Machine-learning estimates, not calculations

We ran ML-predicted r2SCAN+rVV10 on C2/c BiVO$_{4}$(11$\bar{1}$) with an Im$\bar{3}$m Mo(110) overlayer (remark: this method failed a lab check: work of separation) and found that its W$_{sep}$ is 1.9 J/m^2.
When Fddd Sc$_{2}$Se$_{3}$(001) with a Fm$\bar{3}$m SnTe(100) overlayer is calculated with ML-predicted r2SCAN+rVV10, the W$_{sep}$ is 0.56 J/m^2.
When Pna21 BiInO3(100) on Fd-3m Si(100) is calculated with ML-predicted r2SCAN+rVV10, the W$_{sep}$ is 1.73 J/m^2.
We ran ML-predicted r2SCAN+rVV10 on Pa$\bar{3}$ FeS$_{2}$(100) with an Im$\bar{3}$m Ir$_{3}$Ge$_{7}$(100) overlayer (remark: this method failed a lab check: work of separation) and found that its W$_{sep}$ is 1.51 J/m^2.
When Fm$\bar{3}$m PtIn$_{2}$(111) with a Pm$\bar{3}$m NdHg(111) overlayer is calculated with ML-predicted r2SCAN+rVV10, the W$_{sep}$ is 2.03 J/m^2.
We ran ML-predicted r2SCAN+rVV10 on F$\bar{4}$3m GaAs(111)A with a P6/mmm YbSi$_{2}$(11$\bar{2}$0) overlayer (remark: this method failed a lab check: work of separation) and found that its W$_{sep}$ is 1.5 J/m^2.
We ran ML-predicted r2SCAN+rVV10 on I$\bar{4}$ Cu$_{2}$ZnSnS$_{4}$(001) with a Fd$\bar{3}$m HfMo$_{2}$(100) overlayer (remark: this method failed a lab check: work of separation) and found that its W$_{sep}$ is 3.88 J/m^2.
We ran ML-predicted r2SCAN+rVV10 on Pt3Sn(111) on HfC(110) (rock salt structure) (remark: this method has passed no lab check, and failed one on pairs that react) and found that its W$_{sep}$ is 4.09 J/m^2.
When Fm$\bar{3}$m KCl(100) with a P6$_{3}$/mmc Cd(10$\bar{1}$0) overlayer is calculated with ML-predicted r2SCAN+rVV10 (remark: this method failed a lab check: work of separation), the W$_{sep}$ is 0.26 J/m^2.
When P2$_{1}$/m Ir$_{4}$Si$_{5}$(001) with a P6$_{3}$/mmc Mo$_{2}$GaC(0001) overlayer is calculated with ML-predicted r2SCAN+rVV10, the W$_{sep}$ is 4.57 J/m^2.
We ran ML-predicted r2SCAN+rVV10 on P4/mmm K$_{2}$PdCl$_{4}$(100) with a R$\bar{3}$m Pt$_{2}$Te$_{3}$(0001) overlayer (remark: this method failed a lab check: work of separation) and found that its W$_{sep}$ is 0.18 J/m^2.
We ran ML-predicted r2SCAN+rVV10 on P4/mmm MnIr(101) with an I4/mcm Co$_{2}$B(110) overlayer and found that its W$_{sep}$ is 4.31 J/m^2.
When I4/mmm MoSi$_{2}$(101) with a P4/mbm Nb$_{3}$B$_{2}$(110) overlayer is calculated with ML-predicted r2SCAN+rVV10, the W$_{sep}$ is 4.68 J/m^2.
We ran ML-predicted r2SCAN+rVV10 on Fm$\bar{3}$m HfB$_{12}$(100) with a Fm$\bar{3}$m HfN(100) overlayer and found that its W$_{sep}$ is 2.99 J/m^2.
When P$\bar{4}$3n Ag$_{3}$PO$_{4}$(110) with a Pm$\bar{3}$m NbO(110) overlayer is calculated with ML-predicted r2SCAN+rVV10 (remark: this method failed a lab check: work of separation), the W$_{sep}$ is 2.32 J/m^2.
We ran ML-predicted r2SCAN+rVV10 on I-42m NiSi3P4(102) on R-3 MgTiO3(10-14) and found that its W$_{sep}$ is 1.2 J/m^2.